Output of a DFT surrogate for possibly hypothetical materials.

an ML model of a dielectric-dependent hybrid + SOC predicts that the β-Al0.5In0.25Ga1.25O3/β-Al1.5In0.5O3 heterojunction on β-Al0.75In0.5Ga0.75O3(010) (remark: this method failed a lab check) has an electron barrier from the first layer into the second of 0.59 eV.
ML-HSE gives Li incorporated on the Mg sublattice (LiMg) in Bi2MgSe4 (R-3m) (remark: further charges may be stable) a transition level above valence band (0/-1) of 0.00 eV.
ML-GGA-PBEsol gives Ti2GeC (R-3m) a resistivity at 300 K of 16.3 μΩ cm.
ML-HSE predicts that an interstitial Li atom (Li_{i}) in PbO (P4/nmm) (remark: further charges may be stable) has a transition level above valence band (+1/0) of 1.93 eV.
ML-r2SCAN with HSE06 band edges gives Gd on Ca's site in Ca3Ga2N4 (C2/c) (in the growth that favours it most) (remark: further charges may be stable) a formation energy with Fermi level in mid gap of 0.50 eV.
ML-r2SCAN+rVV10 gives In2TeS5 (P2_1/c) (remark: without LO-TO splitting) a highest zone-center phonon frequency of 379 cm⁻¹.
ML-r2SCAN+rVV10 gives monolayer Bi2Se3 on Sn(100) a unrelaxed work of separation of 0.40 J/m².
ML-HSE gives MgAuInS2 (P3m1) a predicted band gap of 0.79 eV.
ML-HSE predicts that CrTiWO6 (C2) has an electronic permittivity of 6.33.
ML-r2SCAN+rVV10 gives YAs3O9 (Cc) a mean electron effective mass of 0.61 electron masses.
ML-r²SCAN gives TmSc3Ga8P12 (C2) an electronic permittivity by r2SCAN of 10.0.
ML-r2SCAN+rVV10 with HSE06 band edges predicts that Al(111) [Fm-3m] deposited on ZnGa2O4(100) [Fd-3m] (remark: this method failed a lab check) has an electron barrier of 0.38 eV.